Estimates, from a fitted model

Columns: ML-estimated room-temperature thermal conductivity [W/(m K)]; ML-estimated Young's modulus [GPa]
Bi1.9Pb0.1Fe: 3.62, 62
ClGdS (space group #129): 1.52, 77
Cr4H18MgO16: 2.65, 95
MgCr2Se4: 3.29, 71
LiBS2: 9.0, 66
PPtRbS4: 1.54, 22.9
La2OSe2: 2.15, 85
GdMo2NaO8: 2.67, 78